ML-r2SCAN+rVV10 predicts that Rb2AuSbS4 (Pbcm) has a formation energy of -0.8 eV/atom.
ML-r2SCAN gives triclinic Na<sub>9</sub>Mn<sub>6</sub>Br<sub>14</sub>Cl<sub>7</sub> (P-1) a formation energy of -1.6 eV/atom.
ML-r2SCAN predicts that Sc6AlAg5O12 (P-421m) has a formation energy of -2.7 eV/atom.
ML-r2SCAN gives orthorhombic V<sub>7</sub>W (Pmmm) a formation energy of 0.0 eV/atom.
ML-r2SCAN predicts that AuTaS2 (P63/mmc) has a formation energy of -0.9 eV/atom.
ML-r2SCAN predicts that cubic Th<sub>3</sub>NbC<sub>4</sub> (Pm-3m) has a formation energy of -0.3 eV/atom.
ML-r2SCAN predicts that monoclinic ordered Ag<sub>2</sub>Te<sub>0.5</sub>Se<sub>0.5</sub> (C2/c) has a formation energy of -0.1 eV/atom.
ML-r2SCAN+rVV10 gives monoclinic C<sub>16</sub>H<sub>20</sub>O (P2<sub>1</sub>) a formation energy of -0.1 eV/atom.
ML-r2SCAN predicts that hexagonal U<sub>2</sub>Al (P6/mmm) has a formation energy of -0.1 eV/atom.
ML-r2SCAN gives DyRh₃C (Pm3̄m, #221) a formation energy of -0.6 eV/atom.
ML-r2SCAN gives monoclinic Y<sub>24</sub>GaPd<sub>7</sub>Rh<sub>32</sub> (Cm) a formation energy of -0.8 eV/atom.
ML-r2SCAN gives rhombohedral SrTa<sub>16</sub>TlO<sub>28</sub> (R3m) a formation energy of -2.7 eV/atom.
ML-r2SCAN+rVV10 gives monoclinic SrBeI<sub>4</sub> (P2<sub>1</sub>/m) a formation energy of -1.3 eV/atom.
ML-r2SCAN gives tetragonal LaMgNTe (P4/nmm) a formation energy of -1.4 eV/atom.
ML-r2SCAN gives hexagonal InMo<sub>2</sub>O<sub>3</sub> (P-6m2) a formation energy of -1.4 eV/atom.
ML-r2SCAN gives orthorhombic MoPt<sub>2</sub>Ge<sub>2</sub>Si (Pmc2<sub>1</sub>) a formation energy of -0.4 eV/atom.